This document contains no calculations or measurements, only machine-learned estimates of what each named method would give. Some random noise has been added.

What does estimated r2SCAN give for the best-site segregation energy of one Cu atom in an interstitial position at the interface of amorphous TiZrO4 on Ge(001) (remark: an idealized interface; a learned potential made the glass)? -1.2 eV.
Our estimated r2SCAN estimate of the segregation energy (dopant energy at the best interface site minus that inside the semiconductor) for the amorphous Zr0.9Al0.1O1.95/Si(001) heterointerface hosting the Pt_i defect (remark: an idealized interface; a learned potential made the glass) is about -0.19 eV.
[estimated r2SCAN] The segregation energy (minimum dopant energy over interface sites minus its energy within the semiconductor) for interstitial Zr at the V3B2/Si(001) interface (remark: an idealized interface) is about -2.6 eV.
Turning to an interface between CaPb3 and Si(001) containing the N_Si substitutional defect (remark: an idealized interface), the estimated r2SCAN interface segregation energy (lowest-energy interface site minus semiconductor bulk site) amounts to -2.27 eV.
We consider a single H interstitial in the interfacial region of RhSi/Si(110) (remark: an idealized interface), for which the estimated r2SCAN segregation energy per dopant atom is -1.00 eV.
For one Ni atom in an interstitial position at the interface between Pt2Sn3 (relaxed from COD 1522860) and Si(110) (remark: an idealized interface), the estimated r2SCAN interface segregation energy (lowest-energy interface site minus semiconductor bulk site) is about -1.02 eV.
Estimated r2SCAN predicts the segregation energy (minimum dopant energy over interface sites minus its energy within the semiconductor) for a substitutional Sb atom where CaBi2 meets SiGe(001) (remark: an idealized interface) to be -1.1 eV.
Turning to one F atom in an interstitial position at the Si(111) face beneath a layer of YIn (relaxed from COD 1539397) (remark: an idealized interface), the estimated r2SCAN minimum segregation energy (interface minus semiconductor interior, at the most favourable site) amounts to about -3.49 eV.
If estimated r2SCAN is used for one Bi atom in place of a host Si atom where PdGa5 meets Si(110) (remark: an idealized interface), the resulting interface segregation energy (referenced to the dopant inside the semiconductor, negative if the best interface site attracts it) is -1.55 eV.
For a system consisting of a single Ta interstitial in the interfacial region of W (bcc)/Si(110) (remark: an idealized interface), the estimated r2SCAN interfacial segregation energy (energy at the preferred interface site, taking the semiconductor interior as zero) is -2.01 eV.
In this work, the segregation energy (minimum dopant energy over interface sites minus its energy within the semiconductor) for the O_i defect in the interfacial region of EuSi2/Si(001) (remark: an idealized interface) at the estimated r2SCAN level is -2.4 eV.
Estimated r2SCAN puts the bulk-to-interface segregation energy for Al substituting for Ge placed at the Ir-on-Ge(001) interface (remark: an idealized interface) at -1.2 eV.
